compound  symmetry  theory  rigidity modulus [GPa]
K6NaIn8Bi10  P-31m  ML-r²SCAN  10.0
Si4AsC4P  R3m  ML-r²SCAN  152